# Machine-learning estimates for real and hypothetical materials (not first-principles results)

triclinic CuSbO3F [No. 2] was studied in ML-r²SCAN, where its m$_{e}$* equals 0.6 m₀. Within ML-r²SCAN, Cs$_{3}$Mg$_{2}$F$_{7}$ [#139] is found to have a m$_{e}$* of 0.5 m₀. Within ML-r2SCAN+rVV10, C$_{2}$H$_{10}$Cl$_{2}$Sb$_{2}$O [#14] is found to have a m$_{e}$* of 1.1 m₀. KSbP2S6 [P312] was studied in ML-r2SCAN+rVV10, where its m$_{e}$* equals 1.6 m₀. Within ML-r²SCAN, Cd$_{2}$LaNbO$_{6}$ [#14] is found to have a m$_{e}$* of 0.5 m₀. LuAl$_{3}$O$_{6}$ [#29] was studied in ML-r²SCAN, where its m$_{e}$* equals 0.4 m₀. Within ML-r²SCAN, Ba$_{2}$HgO$_{2}$Cl$_{2}$ [#12] is found to have a m$_{e}$* of 0.6 m₀. Na$_{2}$Ag$_{2}$CaBr$_{6}$ [#12] was studied in ML-r2SCAN+rVV10, where its m$_{e}$* equals 0.4 m₀.